Learned estimates of DFT results:

With ML-r2SCAN, we obtain for Ni$_{4}$Sn$_{3}$Sb$_{9}$ [#8] a modulus of rigidity (G) of 38 GPa.
With ML-r2SCAN+rVV10 with HSE06 band edges, we obtain for HfB$_{2}$(10-11)/Y$_{3}$TaO$_{7}$(100) (remark: this method failed a lab check) a Schottky barrier height for electrons of 1.4 eV.